Estimated by a model fitted to DFT

{"compound": "barium ditelluride (112) [I4/mcm] on a ScAlN2(110) [Pmc2_1] [wurtzite (10-10)] substrate", "method": "surrogate r²SCAN+rVV10", "work of separation [J/m²]": 1.1}
{"compound": "Fm-3m Pt(110) on Im-3m Nb(110)", "method": "surrogate r²SCAN+rVV10", "work of separation [J/m²]": 5.5}
{"compound": "copper(110) [Fm-3m] on a ruthenium aluminide (110) [Pm-3m] substrate", "method": "surrogate r²SCAN+rVV10", "work of separation [J/m²]": 3.5}
{"compound": "P212121 BaSiO3(001) on P42/mnm SnO2(100)", "method": "surrogate r²SCAN+rVV10", "work of separation [J/m²]": 1.1}
{"compound": "titanium monoxide (20-1) [C2/m] on an AuSn4(010) [Ccce] substrate", "method": "surrogate r²SCAN+rVV10", "work of separation [J/m²]": 1.6}
{"compound": "lanthanum oxysulfide (0001) [P-3m1] on a Ba2HfS4(001) [I4/mmm] substrate", "method": "surrogate r²SCAN+rVV10", "work of separation [J/m²]": 0.7}
{"compound": "ditungsten boride (101)–cobalt(0001) interface", "method": "surrogate r²SCAN+rVV10", "remark": "this method has passed no lab check, and failed one on pairs that react", "work of separation [J/m²]": 5}
{"compound": "niobium pentoxide (100)–silver(111) interface", "method": "surrogate r²SCAN+rVV10", "remark": "this method failed a lab check: a work of adhesion's change between two substrates", "work of separation [J/m²]": 0.7}
{"compound": "Pbca PdS2(001) on P4/nmm AgLaOS(001)", "method": "surrogate r²SCAN+rVV10", "work of separation [J/m²]": 1}
{"compound": "tungsten monoboride (112) [I4_1/amd] on a lutetium monosulfide (100) [Fm-3m] substrate", "method": "surrogate r²SCAN+rVV10", "work of separation [J/m²]": 2.4}
{"compound": "tin diselenide (0001) [P-3m1] on a RbErO2(0001) [R-3m] substrate", "method": "surrogate r²SCAN+rVV10", "work of separation [J/m²]": 0.4}
{"compound": "P-4m2 AlInP2(001) [zincblende (100)] on Pnma SrHfO3(001)", "method": "surrogate r²SCAN+rVV10", "work of separation [J/m²]": 1}
{"compound": "titanium carbide (100) [Fm-3m] on a HfRu(100) [Pm-3m] substrate", "method": "surrogate r²SCAN+rVV10", "work of separation [J/m²]": 3.5}
{"compound": "barium zirconate (110) [Pm-3m] on a beryllium sulfide (110) [F-43m] substrate", "method": "surrogate r²SCAN+rVV10", "work of separation [J/m²]": 1.5}
{"compound": "thorium disulfide (001) [Pnma] on a potassium triselenide (110) [Cmc2_1] substrate", "method": "surrogate r²SCAN+rVV10", "work of separation [J/m²]": 0.8}
{"compound": "niobium-germanium(100) [Pm-3n] on a strontium metaantimonate (10-12) [P-31m] substrate", "method": "surrogate r²SCAN+rVV10", "remark": "this method failed a lab check: work of separation", "work of separation [J/m²]": 3.6}
{"compound": "Fm-3m NdSe(100) on Fm-3m RbF(100)", "method": "surrogate r²SCAN+rVV10", "remark": "this method failed a lab check: work of separation", "work of separation [J/m²]": 0.4}
{"compound": "sodium(110) [Im-3m] on a titanium diantimonide (110) [I4/mcm] substrate", "method": "surrogate r²SCAN+rVV10", "work of separation [J/m²]": 1.1}
{"compound": "zirconium trialuminide (001) [I4/mmm] on an AlInAs2(001) [P-4m2] [zincblende (100)] substrate", "method": "surrogate r²SCAN+rVV10", "remark": "this method failed a lab check: work of separation", "work of separation [J/m²]": 1.7}
{"compound": "ScNi2(100) [Fd-3m] on a V3Sb(100) [Pm-3n] substrate", "method": "surrogate r²SCAN+rVV10", "work of separation [J/m²]": 4.4}
{"compound": "diyttrium carbide (0001) [R-3m] on a Ba2Bi2O5(100) [P2_1/c] substrate", "method": "surrogate r²SCAN+rVV10", "remark": "this method failed a lab check: work of separation", "work of separation [J/m²]": 3.2}
{"compound": "LiPd(0001) [P-6m2] on an yttrium disilicide (10-11) [P6/mmm] substrate", "method": "surrogate r²SCAN+rVV10", "work of separation [J/m²]": 2.7}
{"compound": "dysprosium dihydride (111) [Fm-3m] on a titanium(10-10) [P6_3/mmc] substrate", "method": "surrogate r²SCAN+rVV10", "work of separation [J/m²]": 2.3}
{"compound": "calcium molybdate (101) [I4_1/a] on a Si2CN4(100) [Aea2] substrate", "method": "surrogate r²SCAN+rVV10", "work of separation [J/m²]": 0.9}
{"compound": "YPt2(110) [Fd-3m] on an yttrium fluoride (010) [Pnma] substrate", "method": "surrogate r²SCAN+rVV10", "remark": "this method failed a lab check: work of separation", "work of separation [J/m²]": 0.9}
{"compound": "Pd7Se2(001) [P2_1/c] on a LiPb(10-11) [R-3m] substrate", "method": "surrogate r²SCAN+rVV10", "work of separation [J/m²]": 2.2}
{"compound": "HoMg(100) [Pm-3m] on a SRO(010) [Pnma] substrate", "method": "surrogate r²SCAN+rVV10", "work of separation [J/m²]": 5.8}
{"compound": "Pm-3m CoAl(111) on R-3m YOF(0001)", "method": "surrogate r²SCAN+rVV10", "remark": "this method failed a lab check: work of separation", "work of separation [J/m²]": 1.2}
{"compound": "titanium monoboride (001) [Pnma] on a gallium antimonide (100) [F-43m] substrate", "method": "surrogate r²SCAN+rVV10", "remark": "this method failed a lab check: work of separation", "work of separation [J/m²]": 2.8}
{"compound": "magnesium silicon nitride (100)–magnesium(0001) interface", "method": "surrogate r²SCAN+rVV10", "remark": "this method failed its lab check", "work of separation [J/m²]": 1.5}
{"compound": "P4/mmm SrNb4O6(001) on Fddd Ag2SO4(001)", "method": "surrogate r²SCAN+rVV10", "remark": "this method failed a lab check: work of separation", "work of separation [J/m²]": 1.4}
{"compound": "Pm-3m HoTl(111) on Fd-3m HfW2(111)", "method": "surrogate r²SCAN+rVV10", "work of separation [J/m²]": 4}